Wherever a method is named below, the value is a machine-learned estimate of what it would give, not a calculation or measurement. Some random noise has been added.

The estimated HSE06 prediction for the association energy (energy released on pairing, with all species neutral) of the nearest-neighbour configuration of substitutional C on the Si site and the Zr_Si substitutional defect in SiGe (F-43m) is 0.3 eV.
Property: pair dissociation energy (energy needed to split the neutral pair into isolated neutral defects); system: substitutional Co as a nearest neighbour of B at an interstitial site in Si (Fd-3m); estimated HSE06 value: 2.5 eV.
The binding energy (separated minus paired, all defects neutral) that estimated HSE06 assigns to the nearest-neighbour pair of P on a host lattice site and the Ti_Si substitutional defect in silicon is 1.48 eV.
System: a substitutional C atom paired with the Al_Ge substitutional defect at nearest-neighbour distance in Ge (Fd-3m) (remark: all defects neutral); functional: estimated HSE06; pairwise binding energy: about 0.5 eV.
The defect-pair binding energy obtained with estimated HSE06 for an extra W atom between lattice sites adjacent to In occupying one Si site in SiGe (F-43m) (remark: all defects neutral) is 1.15 eV.
If you need the pairing energy (isolated neutral defects minus neutral pair, positive if bound) for the Al_i defect paired with interstitial Cu at nearest-neighbour distance in SiGe, estimated HSE06 gives 0.7 eV.
The estimated HSE06 value of the total binding energy (neutral cluster relative to all its separate neutral parts, positive if bound) for a dopant-vacancy complex of composition Se2GeV in Si is 5.9 eV.
The value we adopt for the estimated HSE06 interstitial detachment energy (cost of moving the added interstitial far from the cluster, all species neutral) of the complex formed when a single H interstitial joins the dopant-decorated vacancy Bi2V in Si is 2.5 eV.
The estimated HSE06 prediction for the pair binding energy (energy of the isolated neutral defects minus that of the neutral pair) of one Pd atom in an interstitial position in the first coordination shell of Re substituting for Si in Si (Fd-3m) is 2.1 eV.
The pair dissociation energy (energy needed to split the neutral pair into isolated neutral defects) obtained with estimated HSE06 for the nearest-neighbour pair of Ru on the Ge sublattice and H occupying one Ge site in SiGe, ordered as zinc blende (the real alloy is random) is 0.2 eV.
Within the estimated HSE06 approximation, the total cluster binding energy for a vacant site bordered by one Sn and two B in substitutional positions in germanium (remark: all defects neutral) takes the value about 1.1 eV.
The entry for an interstitial Ta atom held at a complex of one vacancy and three Ga on adjoining lattice sites in Ge (remark: all defects neutral) records the estimated HSE06 stepwise interstitial binding energy as 2.6 eV.
The estimated HSE06 functional places the binding energy of the added interstitial for the complex formed when the Zr_i defect joins a vacant site bordered by two Al in substitutional positions in Ge (Fd-3m) (remark: all defects neutral) at 2.7 eV.
System: the nearest-neighbour configuration of the Se-on-Ge substitution and one Ru atom in place of a host Si atom in SiGe (remark: all defects neutral); functional: estimated HSE06; defect-defect binding energy: about 1.8 eV.
System: the Te4V complex in germanium after capturing Ta at an interstitial site (remark: all defects neutral); functional: estimated HSE06; interstitial trapping energy: 1.10 eV.
With exchange and correlation described by estimated HSE06, the neutral-state binding energy for substitutional Br on the Si site adjacent to an interstitial Ru atom in Si (Fd-3m) is 1.8 eV.
With exchange and correlation described by estimated HSE06, the binding energy (drop in energy from two distant neutral defects to one neutral pair) for the 1NN complex of Ni at an interstitial site with interstitial Nb in Si is 1.2 eV.
